None of the values below was calculated or measured; each is a machine-learned estimate of what the named method would yield. Some random noise has been added.

The surrogate HSE06 hybrid DFT result for the binding energy E_b (energy cost of separating the pair) for neutral defects of a F_Ge-Nb_Ge pair in germanium is 2.0 eV.
Surrogate HSE06 hybrid DFT | a fluorine-on-germanium substitution neighboring a vanadium-on-silicon substitution in zinc-blende SiGe (No. 216, an ordered alloy) | association energy (isolated defects minus complex) for neutral defects | 2.4 eV
Within surrogate HSE06 hybrid DFT, the binding energy (positive if they attract) (between neutral defects) for Cu on Ge's site next to Ru on Ge's site in diamond-cubic Ge (Fd-3m) comes to about 0.18 eV.
In this work, the trapping energy (energy released when the neutral cluster binds one more neutral interstitial) for F at an interstitial site added to a single BiV defect in Ge at the surrogate HSE06 hybrid DFT level is 1.9 eV.
Method: surrogate HSE06 hybrid DFT; property: binding energy for neutral defects (isolated defects minus complex); structure: vanadium at the Si position next to a Ru interstitial in zinc-blende SiGe (F-43m, atomically ordered alloy); value: about 2.0 eV.
Density functional theory with surrogate HSE06 hybrid DFT puts the interstitial detachment energy (cost of moving the added interstitial far from the cluster, all species neutral) for a cluster of three C substituted next to a vacancy in Si after capturing an interstitial vanadium atom at about 3.7 eV.
We consider Mo_i–Cu_i in diamond cubic Si, for which the surrogate HSE06 hybrid DFT E_b (neutral defects, energy released on pairing) is 0.4 eV.
Surrogate HSE06 hybrid DFT association energy for neutral pair from neutral constituents (positive = bound) for a pair made of F at a substitutional site and S at a substitutional site in Ge: about 2.1 eV.
Entry for the vacancy-dopant cluster Sn3AlV in elemental silicon (Si): surrogate HSE06 hybrid DFT vacancy-dopant cluster binding energy (amount by which the neutral cluster lies below all its isolated neutral parts) = 4.01 eV.
Evaluating the interstitial trapping energy (energy before capture minus energy after, neutral charge states throughout) for a vacancy whose nearest neighbours include two N in diamond-cubic germanium after capturing a single Mn interstitial with surrogate HSE06 hybrid DFT gives 3.12 eV.
Using surrogate HSE06 hybrid DFT, we find that the neutral-interstitial binding energy for diamond cubic Si (Fd-3m) containing an interstitial B atom attached to a complex of one vacancy and three B on adjoining lattice sites is about 5.0 eV.
Surrogate HSE06 hybrid DFT predicts the total binding energy for the Ga2BiV cluster in Si-I (remark: all defects neutral) to be 4.8 eV.
Applied to interstitial C next to interstitial Ni in diamond-cubic Ge (Fd-3m), surrogate HSE06 hybrid DFT gives the pairing energy (energy released on pairing) for neutral defects as 1.2 eV.
For a vacancy with one C and one Bi on neighbouring lattice sites in diamond-cubic Ge, surrogate HSE06 hybrid DFT gives the cluster binding energy (isolated neutral vacancy and dopants minus the neutral cluster) as about 1.8 eV.
For reference, the surrogate HSE06 hybrid DFT cumulative binding energy for a dopant-vacancy complex of composition Se2MgV in germanium (remark: all defects neutral) is 6.1 eV.
